crystal & symmetry & case & method & work function φ [eV] \\
\hline
RhAg$_2$(100) slab & P2$_1$/c & - & ML-DFT (r2SCAN) & 4.4 \\
AgZn$_4$Ge$_4$(110) slab & I4/mmm & - & ML-DFT (r2SCAN) & 4.4 \\
Ba3Nb2Si5As5 & P63/mmc & (11-21) surface & ML-DFT (r2SCAN) & 3.6 \\
Ge$_5$Te$_6$(0001) slab & P$\bar{3}$1c & - & ML-r2SCAN+rVV10 & 5.0 \\